Approximate values from a learned model for materials that may not exist (not first-principles results):

Cu11Sn2Pd in Pm-3m / ML-r²SCAN / cell volume per atom 13.1 Å^3/atom